# Neural-network predictions (not first-principles results)

* TiAlN2 (001) [rock salt (100)]/HfPdSn (100) contact: ML-r²SCAN+rVV10 with HSE06 band edges (remark: this method failed a lab check) electron barrier 0.18 eV
* La9Mg3Ag4Pd2 [P4/mmm, tetragonal]: ML-r²SCAN plasma frequency 3.16 eV
* Nb4SnB3 [P21/m, monoclinic], Sn/B site exchange, charge: 0: ML-r²SCAN energy to exchange two nearby atoms 4.50 eV
* C14H12N4 [P-1, triclinic]: ML-HSE estimated band gap 3.48 eV
* LaS (100)/LaRu2 (111) stack: ML-r²SCAN+rVV10 (remark: this method failed a lab check) work of separation 1.66 J/m²
* crystalline Hf3NbC4/a-Al2O3 gate stack, with 2 O/nm² at the interface: ML-r²SCAN (remark: a learned potential made the glass) unrelaxed work of separation 3.00 J/m²
* SrCa2Mg3Rh6O15 [P-1, triclinic]: ML-r²SCAN formation energy -1.90 eV/atom
* BaHg2F6 [P-31m], interstitial F, in the growth that favours it most: ML-r²SCAN with HSE06 band edges (remark: further charges may be stable) formation energy with Fermi level in mid gap 0.61 eV
* Ba2V4Te3O18 [C2/c]: ML-r²SCAN hole mass 6.4 m_e
* Fm-3m RbF(100) on I41/amd TiO2(101): ML-r²SCAN+rVV10 with HSE06 band edges valence offset (film less substrate) -0.72 eV
* TiN(001) on Li3PO4(110) (lithiophosphate structure): ML-r²SCAN+rVV10 with HSE06 band edges electron barrier 3.07 eV
* Mo (110)/AgGaSe2 (101) stack: ML-r²SCAN+rVV10 (remark: this method failed a lab check) work of separation 2.29 J/m²